Estimates, from a fitted model

For each compound: ML-estimated compression modulus [GPa]; ML-estimated thermal conductivity [W/mK]
Hg₂Sn₃Tl₈Br₁₈, 17.1 0.267
LaOs₁.₂₄Fe₂.₇₆Sb₁₂, 97 1.66
FeReBa₂Se₆, 47.2 0.70
SrHo2NiO5, 143 2.52
Zn0.06Pd0.94, 186 56
SrFe3S4, 48.9 2.29
Mo₃Sc₂Ge₄ (No. 92), 155 4.11
H₄SeO₅, 16.9 1.59
Zn₂CaKF₇, 60 1.90
Dy₀.₈Ho₀.₂P₅ (No. 11), 65 3.13
ordered Li₀.₅Na₁.₅RhO₃, 89 3.09
MnGeO₆H₆ (No. 86), 64 2.15
Co₀.₂Mn₀.₈PSe₃, 33.0 4.64
CoRu₄Sb₁₂, 106 3.21
Al₄SiO₄ (No. 186), 112 7.3
Na7Br3O2, 29.4 1.83
OsZr₄, 127 15.3
CrNiS, 110 2.87
Ni0.81Pt0.19, 202 102
WI₆ (tungsten hexaiodide), 12.3 0.85
Tl₂Ho, 59 16.7
SmTe₂Ag, 45.4 0.86
Sn₂CoAl₄Dy₂ (No. 139), 86 20.8
P4/ncc LiIn4Ge2, 46.2 20.7
GeSe0.4S0.6, 38.8 1.42
Mg₀.₉₂Mn₀.₀₈Se, 62 2.53
CaTi₀.₆₈Si₁.₃₂O₅, 122 2.84
ZnSb₂Ge (No. 122), 57 7.1
Al₃YB, 98 31.4
Rb₀.₈Eu₀.₂, 3.22 12.3
Eu₃Ge₂As₄, 47.5 1.92
Dy₀.₇₅Zr₀.₂₅C₀.₉₁, 143 8.6